Machine-learning estimates, not calculations

| crystal | functional | remark | work of separation [J/m²] |
|---|---|---|---|
| hafnium diboride (10-11) covered by indium(001) | estimated r²SCAN+rVV10 | - | 1.85 |
| PtIn2(110) covered by CoPt(101) | estimated r²SCAN+rVV10 | - | 2.75 |
| ScNiBi(110) covered by manganese dioxide (110) | estimated r²SCAN+rVV10 | - | 2.51 |
| Nb3B2(100) covered by dititanium oxide (10-10) | estimated r²SCAN+rVV10 | - | 4.9 |
| thallium fluoride (100) covered by scandium(III) sulfide (001) | estimated r²SCAN+rVV10 | - | 0.34 |
| hexagonal gallium nitride (10-10) covered by KHgF3(100) | estimated r²SCAN+rVV10 | - | 2.43 |
| KNdTe2(10-14) covered by zirconium carbide (100) | estimated r²SCAN+rVV10 | this method failed a lab check: work of separation | 0.69 |
| nickel(100) covered by Zr3Te(110) | estimated r²SCAN+rVV10 | - | 4.38 |
| titanium(0001) covered by Nb3Si(100) | estimated r²SCAN+rVV10 | - | 4.37 |
| Pbcm PbO(100) on Cmc21 Gd3GaO6(110) | estimated r²SCAN+rVV10 | - | 0.49 |
| I-42m Cu2CdSiTe4(001) on Fm-3m CaSe(100) | estimated r²SCAN+rVV10 | - | 0.61 |
| beryllium selenide (110) covered by cubic cadmium selenide (110) | estimated r²SCAN+rVV10 | - | 0.27 |